Estimated by a model fitted to DFT

ML-HSE06 run on monoclinic HfO2, Te_O-H_i pair finished: charge-conserving binding energy for Te_O(0) + H_i(+1) → Te_O–H_i(+1) = 0.49 eV
ML-estimated HSE06 run on SiC (P63mc), As_C–V_C complex with charge 0, 4H finished: kinetic barrier to long-range diffusion = 3.94 eV